ML-r2SCAN+rVV10 predicts that monolayer WSe2 on ZrSiS has an unrelaxed work of separation W_sep of 0.31 J m-2.
ML-r2SCAN with HSE06 band edges gives a S interstitial in PdPt2S6 [#15] (at the defect's most favorable μ limit) (remark: further charges may be stable) a defect formation enthalpy with the Fermi energy at midgap of 1.57 eV.
ML-r2SCAN+rVV10 with HSE06 band edges gives the GaN(0001)B [P63mc]/BP(111)A [F-43m] heterojunction, lattice match 2 a ΔEv (GaN relative to BP) of -2.15 eV.
ML-r2SCAN+rVV10 with HSE06 band edges predicts that Sb(0001) on YF3(010) (β-YF3 structure) has a Schottky barrier height for electrons of 3.97 eV.
ML-HSE06 predicts that substitutional Al on the Pb site in PbSiO4 [#88] (remark: further charges may be stable) has a (-1/0) charge transition level above the VBM of 0.82 eV.
ML-r²SCAN predicts that 92.1SnO2-4.7In2O3-3.1ZnO glass (mol%) (remark: a learned potential made the glass) has a static k value of 14.8.
ML-r²SCAN predicts that NiPd5 [#65] has a shear modulus μ of 59 GPa.
ML-HSE06 predicts that Hf3Ta2Si6S [Pmmn] has a predicted band gap of 0.00 eV.
ML-r²SCAN predicts that MoRu3V2 [#123] has an unscreened plasma frequency of 4.87 eV.
ML-r²SCAN gives VO3 [#38] a shear modulus μ of 21.8 GPa.
ML-r²SCAN predicts that PtGaGe [#216] has a bulk modulus K of 133 GPa.
ML-r2SCAN+U predicts that Sr2PbTaO6 [#14] has a shear modulus μ of 56 GPa.
ML-r²SCAN gives Sr3MnGeO3 [P21/m] an isotopically pure average lattice thermal conductivity at 300 K (r2SCAN, BTE) of 2.73 W m-1 K-1.
ML-r²SCAN predicts that Zr3Mn2Ni4 [#2] has a shear modulus μ of 71 GPa.
an ML model of a dielectric-dependent hybrid + SOC gives Ba0.5Ca0.5Zr0.75Ge0.25O3/SrZr0.25Sn0.75O3 on KTaO3(001) (remark: this method failed a lab check) a ΔEv (Ba0.5Ca0.5Zr0.75Ge0.25O3 relative to SrZr0.25Sn0.75O3) of 0.27 eV.
ML-r2SCAN+rVV10 with HSE06 band edges predicts that the CaGeN2(100) [I-42d]/Na2Se(111) [Fm-3m] heterojunction, lattice match 2 has a ΔEv (CaGeN2 relative to Na2Se) of 0.43 eV.
ML-r2SCAN with HSE06 band edges predicts that Zr2Rh on Si(110), with segregated Pd (remark: this method failed a lab check) has a Schottky barrier height for electrons of 0.47 eV.
ML-r2SCAN+rVV10 gives a (131) slab of KInO2 [#15] an E_surf of 0.77 J m-2.
ML-r²SCAN predicts that amorphous Al51Y26Si23 oxide (remark: a learned potential made the glass) has a formation energy E_f of -3.27 eV/atom.
ML-r2SCAN, quasi-harmonic to first order predicts that TiZn2Ag [#221] has a mean linear thermal expansion coefficient at 300 K from r2SCAN of 14.8 ppm/°C.
ML-r2SCAN with HSE06's shift predicts that amorphous In40B38Se22 (remark: a learned potential made the glass; this method failed a lab check) has a predicted optical band gap (Tauc) of 1.02 eV.
ML-r²SCAN gives Sm2Zn3HgS7 [#121] (T/K = 300) a κ_lat without phonon-isotope scattering of 1.28 W m-1 K-1.
ML-r²SCAN predicts that Al and B on each other's sites in Al3Si2Ni3B2 [Fdd2] (charge: 0) has an energy cost of swapping two nearby atoms of 2.11 eV.
ML-r²SCAN predicts that PrNiGe2 [#65] has an intrinsic resistivity at 300 K of 25.4 μΩ-cm.
ML-r²SCAN gives amorphous Al56Ta34Mg10 oxide (remark: a learned potential made the glass) a static k value of 11.9.
ML-r2SCAN+rVV10 predicts that Ba71Ti15C6H8 glass (mass density 2.535 g cm⁻³) (remark: a learned potential made the glass) has an E of 30.9 GPa.
ML-r2SCAN+rVV10 with HSE06 band edges gives a Cr2AlC(0001) [P63/mmc]/CaZrO3(100) [Pnma] Schottky contact (remark: this method failed a lab check) a Schottky barrier height for electrons of 1.20 eV.
ML-HSE06 gives a (10-14) slab of NaNO3 (nitrate of soda) [#167] (from the bulk band edges) an ionization potential of 7.99 eV.
ML-r²SCAN predicts that LiSc16MnNiP21 [Cc] has a heat of formation of -1.37 eV/atom.
ML-r²SCAN gives largely disordered RhZr on amorphous Al2O3 (remark: a learned potential made the glass) an unrelaxed work of separation of 3.72 J m-2.
ML-HSE06 predicts that Se4Ge4 [#15] has a predicted band gap of 1.00 eV.
ML-r²SCAN predicts that Ag2ZnSiS4 [#31] has a static εr of 8.5.